Approximate values from a learned model for possibly hypothetical materials (not first-principles results):

[ML-r²SCAN] monoclinic Co5Sn4Zr18 in Pm, no. 6: absorption cross section per unit volume of a small sphere in water from 700 to 1350 nm = 4.8 μm²/μm³
[ML-HSE06] Ca2LaTaN4 in Pmn21: electronic polarizability = 19 Å³ per formula unit
[ML-r²SCAN] trigonal Cu2GeLa2Sn in P3m1, no. 156: vm = 2.7 km/s
[ML-r²SCAN] tetragonal AgHfIn2 in P4/mmm, no. 123: vm = 2.4 km/s